According to ML-r²SCAN+rVV10, P63mc MgTe(11-20) on Pm-3m MgAu(110) (remark: this method failed a lab check) has a work of interfacial separation of 0.89 J/m2.

At the ML-r²SCAN+rVV10 level, Pnma SrSnO3(001) on Im-3m W(100) (remark: this method failed a lab check) shows a work of interfacial separation of 3.57 J/m2.

At the ML-r²SCAN+rVV10 level, Li(110) [Im-3m] grown on Ba2OTe(001) [P4/nmm] (remark: this method failed a lab check) shows a work of interfacial separation of 0.37 J/m2.

At the ML-r²SCAN+rVV10 level, P-6m2 WC(10-11) on P63/mmc SrIn2P2(0001), fit 2 (remark: this method failed a lab check) shows a work of interfacial separation of 2.53 J/m2.

At the ML-r²SCAN+rVV10 level, Mo(110) [Im-3m] grown on ZnTe(110) [F-43m] (remark: this method failed a lab check) shows a work of interfacial separation of 1.94 J/m2.

At the ML-r²SCAN+rVV10 level, InP(110) [F-43m] grown on ZnCr2O4(110) [Fd-3m], fit 2 (remark: this method failed a lab check) shows a work of interfacial separation of 1.33 J/m2.

At the ML-r²SCAN+rVV10 level, MnPt(110) [P4/mmm] grown on NiCl2(0001) [R-3m] (remark: this method failed a lab check) shows a work of interfacial separation of 0.65 J/m2.

At the ML-r²SCAN+rVV10 level, NbN(10-10) [P-6m2] grown on MgO(100) [Fm-3m] (remark: this method failed a lab check) shows a work of interfacial separation of 1.48 J/m2.

At the ML-r²SCAN+rVV10 level, TaN(10-10) [P-6m2] grown on Ba4As2O(001) [I4/mmm] (remark: this method failed a lab check) shows a work of interfacial separation of 0.93 J/m2.

According to ML-r²SCAN+rVV10, Bi3Se4(0001) [R-3m] grown on Cr3Si(111) [Pm-3n] (remark: this method failed a lab check) has a work of interfacial separation of 2.89 J/m2.

At the ML-r²SCAN+rVV10 level, BaF2(111) [Fm-3m] grown on BeSe(110) [F-43m] (remark: this method failed a lab check) shows a work of interfacial separation of 0.83 J/m2.

According to ML-r²SCAN+rVV10, Cr2AlC(0001) [P63/mmc] grown on AgInO2(01-12) [R-3m] (remark: this method failed a lab check) has a work of interfacial separation of 3.14 J/m2.

At the ML-r²SCAN+rVV10 level, Fm-3m NaCl(100) on P21/c La2Si2O7(001) (remark: this method failed a lab check) shows a work of interfacial separation of 0.55 J/m2.

According to ML-r²SCAN+rVV10, LiBr(100) [Fm-3m] grown on InSe(0001) [R3m] (remark: this method failed a lab check) has a work of interfacial separation of 0.21 J/m2.

According to ML-r²SCAN+rVV10, PtSn(10-11) [P63/mmc] grown on ScAlN2(010) [Pmc21] [wurtzite (10-10)] (remark: this method failed a lab check) has a work of interfacial separation of 2.19 J/m2.

According to ML-r²SCAN+rVV10, SiSe2(110) [Ibam] grown on Na2Se(110) [Fm-3m] (remark: this method failed a lab check) has a work of interfacial separation of 0.18 J/m2.